Surrogate-model predictions

Calculations on an As atom occupying an O site next to Cl at an O site in orthorhombic Si2N2O with ML-predicted HSE06 (remark: shallow levels aren't counted) yield a 0/-2 thermodynamic level (from VBM) of 4.93 eV. With surrogate HSE06, we obtain for a single Li interstitial next to the C interstitial in diamond cubic Si (space group Fd-3m) (remark: shallow levels aren't counted) a transition level above valence band (+1/0) of 0.52 eV. With ML-predicted HSE06, we obtain for interstitial Cr next to interstitial H in 2H-WSe2 (space group P63/mmc) (remark: shallow levels aren't counted) a 0/-1 level, VBM-referenced of 1.42 eV. With ML-predicted HSE06, we obtain for the B monovacancy and one Y atom in place of a host B atom on neighbouring sites in BN (space group F-43m) (remark: shallow levels aren't counted) a -2/-3 charge-state transition energy above the VBM of 3.95 eV. Calculations on the first-neighbour pair formed by one Si atom in place of a host O atom and Zr on the Hf sublattice in monoclinic HfO2 with ML-HSE06 (remark: shallow levels aren't counted) yield a position of the +6/+4 level above the VBM of 2.04 eV. With surrogate HSE06, we obtain for a single Sr atom replacing Ge adjacent to an extra Cl atom between lattice sites in hexagonal GeO2 (remark: shallow levels aren't counted) a +2/+1 charge-state transition energy above the VBM of 0.51 eV. Calculations on an extra F atom between lattice sites immediately neighbouring a single C vacancy in 4H-SiC with estimated HSE06 (remark: shallow levels aren't counted) yield a position of the +2/+1 level above the VBM of 0.5 eV. Calculations on a Na_i interstitial beside oxygen at a zirconium site in HfZrO4 (space group Pc) (an ordered alloy) with estimated HSE06 (remark: shallow levels aren't counted) yield a +1/0 charge-state transition energy above the VBM of 2.82 eV. Calculations on the La_Hf-H_i pair in HfSiO4 (space group I41/amd) with ML-predicted HSE06 (remark: shallow levels aren't counted) yield a ε(+2/+1) − E_V of 0.04 eV. Calculations on a Si_O substitution beside a Br atom occupying an O site in wurtzite ZnO with ML-predicted HSE06 (remark: shallow levels aren't counted) yield an energy of the +2/+1 transition above the valence band top of 0.61 eV. With ML-estimated HSE06, we obtain for Cu substituting for Al paired with interstitial Fe in corundum (Al2O3) (remark: shallow levels aren't counted) a transition level for +3/+2 relative to the VBM of 0.24 eV. With ML-predicted HSE06, we obtain for a Mn atom occupying an In site next to Nb substituting for In in CuAu-type InGaAs2 (an ordered alloy) (remark: shallow levels aren't counted) a E(+1/-1) − E_VBM of 0.55 eV. With surrogate HSE06, we obtain for the Li interstitial adjacent to a vacancy on the Ca sublattice in CaF2 (space group Fm-3m) (remark: shallow levels aren't counted) a location of ε(0/-1) above the valence band edge of 1.39 eV. Calculations on hafnium in place of one magnesium atom paired with an extra, interstitial carbon atom in rock-salt MgO with estimated HSE06 (remark: shallow levels aren't counted) yield a -1/-2 ionization level above the VBM of 6.44 eV. Calculations on P on O's site next to Sr on Y's site in cubic Y2O3 with estimated HSE06 (remark: shallow levels aren't counted) yield a position of the +2/0 level above the VBM of 2.62 eV. With estimated HSE06, we obtain for the nearest-neighbour pair of one Al atom in place of a host B atom and the S_As substitutional defect in cubic BAs (space group F-43m) (remark: shallow levels aren't counted) a position of the +1/-1 level above the VBM of 1.69 eV. Calculations on a nearest-neighbor pair of a Cl atom at an interstitial site and a N_O substitution in wurtzite BeO with ML-predicted HSE06 (remark: shallow levels aren't counted) yield a ε(+1/0) above the valence band maximum of 1.89 eV. Calculations on the nearest-neighbour configuration of S substituting for O and one S atom in place of a host O atom in hexagonal La2O3 (space group P-3m1) with ML-estimated HSE06 (remark: shallow levels aren't counted) yield a thermodynamic charge transition level (+2/0) from the valence band of 2.51 eV. Calculations on Ta on Ga's site next to interstitial H in zinc-blende GaAs with ML-estimated HSE06 (remark: shallow levels aren't counted) yield a location of ε(+3/+1) above the valence band edge of 0.02 eV. With estimated HSE06, we obtain for the Ba_Zr-Zn_Zr complex in baddeleyite (ZrO2) (remark: shallow levels aren't counted) a 0/-2 ionization level above the VBM of 1.23 eV. With ML-predicted HSE06, we obtain for Hf substituting for Mo and Ge substituting for Mo side by side in bulk 2H-MoS2 (remark: shallow levels aren't counted) a 0/-1 level relative to the VBM of 0.04 eV. With ML-estimated HSE06, we obtain for a complex of the Se_Ge substitutional defect and an interstitial Li atom at nearest-neighbour separation in SiGe, ordered as zinc blende (the real alloy is random) (remark: shallow levels aren't counted) a +1/-1 level, VBM-referenced of 1.06 eV. With ML-HSE06, we obtain for the B_Zn substitutional defect next to interstitial Li in ZnTe (space group F-43m) (remark: shallow levels aren't counted) a transition level above valence band (+2/0) of 1.58 eV. With ML-HSE06, we obtain for the F_O-Ta_Sc complex in cubic Sc2O3 (remark: shallow levels aren't counted) a -2/-3 charge-state transition energy above the VBM of 5.62 eV. With ML-HSE06, we obtain for the 1NN complex of Ta substituting for Al with one Re atom in place of a host Al atom in zinc-blende AlAs (space group F-43m) (remark: shallow levels aren't counted) a E(+1/0) − E_VBM of 1.35 eV. With estimated HSE06, we obtain for an extra, interstitial Mn atom beside substitutional Mg on the Ga sublattice in β-Ga2O3 (remark: shallow levels aren't counted) a 0/-1 ionization level above the VBM of 4.03 eV. Calculations on the nearest-neighbour pair of C on the O sublattice and the O vacancy in tetragonal SrTiO3 (space group I4/mcm) with ML-HSE06 (remark: shallow levels aren't counted) yield a ε(+2/0) referenced to the valence band edge of 2.7 eV. Calculations on the Cr interstitial and a single B atom replacing Ga side by side in wurtzite GaN with ML-HSE06 (remark: shallow levels aren't counted) yield a thermodynamic charge transition level (+3/+2) from the valence band of 0.64 eV. Calculations on the first-neighbour pair formed by a single As atom replacing N and the As_N substitutional defect in wurtzite AlN with ML-predicted HSE06 (remark: shallow levels aren't counted) yield a position of the +1/0 level above the VBM of 1.97 eV. With ML-estimated HSE06, we obtain for one Ni atom in an interstitial position as a nearest neighbour of an extra O atom between lattice sites in C (space group Fd-3m) (remark: shallow levels aren't counted) a 0/-1 charge-state transition energy above the VBM of 3.93 eV. Calculations on the Zn_Si-N_i pair in α-quartz SiO2 (space group P3221) with surrogate HSE06 (remark: shallow levels aren't counted) yield a transition level above valence band (-1/-2) of 5.61 eV. Calculations on a Na atom at an interstitial site beside a Mn_Si substitution in β-Si3N4 with estimated HSE06 (remark: shallow levels aren't counted) yield an energy of the -1/-3 transition above the valence band top of 5.68 eV.